Within ML-r²SCAN, TiF₂ (Pnma, No. 62) is found to have an electron effective mass of 4.5 m0. KRuTeO6 (R-3m) was studied in ML-r²SCAN, where its electron effective mass equals 4.2 m0.